GaMgSbSe [R3m], interstitial H, in the growth that favours it most by ML-r2SCAN+rVV10 with HSE06 band edges (remark: further charges may be stable) → energy of formation for net charge -1 with the electron chemical potential at the VBM 2.30 eV
Ba₂N₃Nb [C2/c], Nb-site vacancy, in the growth that favours it most by ML-r2SCAN with HSE06 band edges (remark: further charges may be stable) → energy of formation for net charge -1 with the electron chemical potential at the VBM 5.56 eV
In4As3P [P-43m], C on P's site, in the growth that favours it most by ML-r2SCAN+rVV10 with HSE06 band edges (remark: further charges may be stable) → energy of formation for net charge -1 with the electron chemical potential at the VBM 2.98 eV
Al₂F₇Mn₃O₅Pd [Pnma], F antisite on the O site, in the growth that favours it most by ML-r2SCAN with HSE06 band edges (remark: further charges may be stable) → energy of formation for net charge -1 with the electron chemical potential at the VBM 3.71 eV
Ca₃S₂Se [P3̄m1], C atom occupying a S lattice site, in the growth that favours it most by ML-r2SCAN with HSE06 band edges (remark: further charges may be stable) → energy of formation for net charge -1 with the electron chemical potential at the VBM 4.54 eV
Sr2Zn2AsPO9 [P21/c], interstitial H, in the growth that favours it most by ML-r2SCAN with HSE06 band edges (remark: further charges may be stable) → energy of formation for net charge -1 with the electron chemical potential at the VBM 5.55 eV
ErNaO₈S₂ [P2₁/m], Na-site vacancy, in the growth that favours it most by ML-r2SCAN with HSE06 band edges (remark: further charges may be stable) → energy of formation for net charge -1 with the electron chemical potential at the VBM 3.04 eV
Cu6Hg3Pb4S12 [R3], F on S's site, in the growth that favours it most by ML-r2SCAN with HSE06 band edges (remark: further charges may be stable) → energy of formation for net charge -1 with the electron chemical potential at the VBM 1.71 eV
CdP2 [Pna21], C on P's site, in the growth that favours it most by ML-r2SCAN with HSE06 band edges (remark: further charges may be stable) → energy of formation for net charge -1 with the electron chemical potential at the VBM 3.21 eV
ordered WP₂Te₀.₅Se₁.₅ [Pm], Se antisite on the P site, in the growth that favours it most by ML-r2SCAN+rVV10 with HSE06 band edges (remark: further charges may be stable) → energy of formation for net charge -1 with the electron chemical potential at the VBM 2.16 eV
GaAl2N3 [Cm], interstitial H, in the growth that favours it most by ML-r2SCAN with HSE06 band edges (remark: further charges may be stable) → energy of formation for net charge -1 with the electron chemical potential at the VBM 5.97 eV
PRhSe [P2₁3], N atom occupying a Se lattice site, in the growth that favours it most by ML-r2SCAN with HSE06 band edges (remark: further charges may be stable) → energy of formation for net charge -1 with the electron chemical potential at the VBM 4.04 eV
P₇ScSnSr [P1̄], P antisite on the Sr site, in the growth that favours it most by ML-r2SCAN+rVV10 with HSE06 band edges (remark: further charges may be stable) → energy of formation for net charge -1 with the electron chemical potential at the VBM 2.28 eV
Cd₂O₆PdSb [P2₁/c], Sb antisite on the Cd site, in the growth that favours it most by ML-r2SCAN with HSE06 band edges (remark: further charges may be stable) → energy of formation for net charge -1 with the electron chemical potential at the VBM 3.44 eV
Zn2Sn2As3P [C2], Al on Sn's site, in the growth that favours it most by ML-r2SCAN+rVV10 with HSE06 band edges (remark: further charges may be stable) → energy of formation for net charge -1 with the electron chemical potential at the VBM 0.68 eV
HfMo2O8 [P-31c], Fe on Hf's site, in the growth that favours it most by ML-r2SCAN+rVV10 with HSE06 band edges (remark: further charges may be stable) → energy of formation for net charge -1 with the electron chemical potential at the VBM 4.03 eV
chalcopyrite In₀.₅Ga₀.₅As, Mg atom occupying a Ga lattice site, in the growth that favours it most by ML-r2SCAN+rVV10 with HSE06 band edges (remark: further charges may be stable) → energy of formation for net charge -1 with the electron chemical potential at the VBM 0.83 eV
ordered Zn₀.₂₅Cd₀.₇₅Te [I4̄2m], Mg atom occupying a Cd lattice site, in the growth that favours it most by ML-r2SCAN+rVV10 with HSE06 band edges (remark: further charges may be stable) → energy of formation for net charge -1 with the electron chemical potential at the VBM 2.65 eV
NiO₃Si [P2₁/c], C atom occupying an O lattice site, in the growth that favours it most by ML-r2SCAN with HSE06 band edges (remark: further charges may be stable) → energy of formation for net charge -1 with the electron chemical potential at the VBM 7.55 eV
HfS2 [P-3m1], Hf vacancy, in the growth that favours it most by ML-r2SCAN+rVV10 with HSE06 band edges (remark: further charges may be stable) → energy of formation for net charge -1 with the electron chemical potential at the VBM 4.31 eV
ordered Mg₀.₅Cd₀.₅Te [I4̄2d], Al atom occupying a Mg lattice site, in the growth that favours it most by ML-r2SCAN+rVV10 with HSE06 band edges (remark: further charges may be stable) → energy of formation for net charge -1 with the electron chemical potential at the VBM 3.69 eV
BHO₆Se₂ [Cc], interstitial H, in the growth that favours it most by ML-r2SCAN+rVV10 with HSE06 band edges (remark: further charges may be stable) → energy of formation for net charge -1 with the electron chemical potential at the VBM 4.71 eV
LiInTe2 [I-42d], Te on In's site, in the growth that favours it most by ML-r2SCAN+rVV10 with HSE06 band edges (remark: further charges may be stable) → energy of formation for net charge -1 with the electron chemical potential at the VBM 2.70 eV
InNa₂S₄Ti [P2/m], N atom occupying a S lattice site, in the growth that favours it most by ML-r2SCAN+rVV10 with HSE06 band edges (remark: further charges may be stable) → energy of formation for net charge -1 with the electron chemical potential at the VBM 2.82 eV
Cu₂S₄W [I4̄2m], N atom occupying a S lattice site, in the growth that favours it most by ML-r2SCAN+rVV10 with HSE06 band edges (remark: further charges may be stable) → energy of formation for net charge -1 with the electron chemical potential at the VBM 3.90 eV
Ca₂Si [Pnma], Al atom occupying a Si lattice site, in the growth that favours it most by ML-r2SCAN with HSE06 band edges (remark: further charges may be stable) → energy of formation for net charge -1 with the electron chemical potential at the VBM 0.93 eV
CdGa₄P₄S [R3m], Al atom occupying a P lattice site, in the growth that favours it most by ML-r2SCAN with HSE06 band edges (remark: further charges may be stable) → energy of formation for net charge -1 with the electron chemical potential at the VBM 3.54 eV
Se₅Th₂ [Pbcn], P atom occupying a Se lattice site, in the growth that favours it most by ML-r2SCAN with HSE06 band edges (remark: further charges may be stable) → energy of formation for net charge -1 with the electron chemical potential at the VBM 1.16 eV
SSe₂Zn₃ [Cc], Ta atom occupying a Zn lattice site, in the growth that favours it most by ML-r2SCAN+rVV10 with HSE06 band edges (remark: further charges may be stable) → energy of formation for net charge -1 with the electron chemical potential at the VBM 5.72 eV
Cu₂O₄PbZn [I4̄2m], Pb antisite on the Zn site, in the growth that favours it most by ML-r2SCAN with HSE06 band edges (remark: further charges may be stable) → energy of formation for net charge -1 with the electron chemical potential at the VBM 2.42 eV
MgZn2Cu2SiSe2S6 [C2], Se vacancy, in the growth that favours it most by ML-r2SCAN with HSE06 band edges (remark: further charges may be stable) → energy of formation for net charge -1 with the electron chemical potential at the VBM 2.60 eV
KNdTe₂ [R3̄m], Ba atom occupying a K lattice site, in the growth that favours it most by ML-r2SCAN+rVV10 with HSE06 band edges (remark: further charges may be stable) → energy of formation for net charge -1 with the electron chemical potential at the VBM 2.92 eV